Estimates, from a fitted model

# ML-estimated enthalpy of formation from the elements [eV/atom]; ML-estimated point of fusion [K]; ML-estimated Youngs modulus [GPa]
Ge3(InS3)4 = -0.62 1112 41.6
Sc5As3 = -1.27 2277 142
YLa$_7$O$_{12}$ = -3.76 2379 133
Gd2MnB3 = -0.53 1883 203
Ho6Si2S2O19 = -3.24 1834 153
KH$_2$NO$_3$ = -0.89 494 20.2
GaCs$_3$H$_6$ = -0.30 632 18.9
CrLa$_2$I$_9$ = -1.35 861 23.1
SrSiF$_6$ (strontium fluorosilicate) = -3.81 886 67
La$_2$SrNCl$_5$ = -2.58 1252 53
Fe$_2$TeO$_4$ = -1.38 1286 88
GaGd$_{25}$O$_{39}$ = -3.74 2411 154
Pb$_2$GaYb$_3$Sr$_4$O$_{14}$ = -2.84 1963 148
Sb$_3$Se$_7$Cl = -0.25 724 31.4
Fe2.2895Al0.1205Ga0.35O4 = -1.85 1699 199
Nb$_5$Nd$_9$O$_5$ = -1.47 1575 89